ZnSeTe (50% Te)/ZnSTe (37.5% Te) heterojunction, (110) orientation, at the in-plane lattice constant of InP | ML-HSE06 + spin-orbit coupling (remark: this method failed a lab check) | valence-band edge of ZnSe0.5Te0.5 above that of ZnS0.625Te0.375 0.00 eV